# Predictions of a model fitted to DFT for real and hypothetical materials (not simulated directly)

We ran ML-DFT-HSE06 on Cs4RaSn2As2Pb4 (C2) and found that its predicted E_g is 1.11 eV. When triclinic Ge1 O9 P2 Rh1 Zn1 (#2) is calculated with ML-DFT-HSE06, the predicted E_g is 2.72 eV.